Surrogate-model predictions

compound & symmetry & system & theory & result \\
\hline
monoclinic HfO₂ & P2₁/c, no. 14 & defect pair of oxygen-site fluorine and sodium at an interstitial site (F_O–Naᵢ) & ML-predicted HSE & binding energy (positive if they attract) (F_O(0) + Na_i(-1) → F_O–Na_i(-1)) 0.62 eV \\
HfZrO4 & Pc & Ag on Hf's site next to Ta on Hf's site, an ordered alloy & ML-HSE & binding energy (positive if they attract) (between neutral defects) 4.17 eV \\
periclase (MgO) & - & defect pair of oxygen-site chlorine and magnesium-site gallium (Cl_O–Ga_Mg) & ML-predicted HSE & binding energy (positive if they attract) (Cl_O(+1) + Ga_Mg(-1) → Cl_O–Ga_Mg(0)) 1.02 eV \\
Si-I & - & defect pair of a substitutional palladium impurity and a substitutional yttrium impurity (Pd_Si–Y_Si) & ML-predicted HSE & binding energy (positive if they attract) (Pd_Si(0) + Y_Si(0) → Pd_Si–Y_Si(0)) 1.33 eV \\
ZrSiO4 & I41/amd & C on Si's site next to Nb on Si's site & ML-predicted HSE & binding energy (positive if they attract) (Fermi level at mid-gap) 0.34 eV \\
zinc-blende GaAs & - & defect pair of gallium-site beryllium and gallium-site antimony (Be_Ga–Sb_Ga) & ML-predicted HSE & binding energy (positive if they attract) (between neutral defects) 1.91 eV \\
wurtzite ZnO & P63mc & Mn on Zn's site next to interstitial K & ML-predicted HSE & binding energy (positive if they attract) (Fermi level at the valence band's top) -0.57 eV \\
α-SnO & P4/nmm, no. 129 & defect pair of tin-site rhenium and vanadium at an interstitial site & surrogate HSE & binding energy (positive if they attract) (between neutral defects) 0.5 eV \\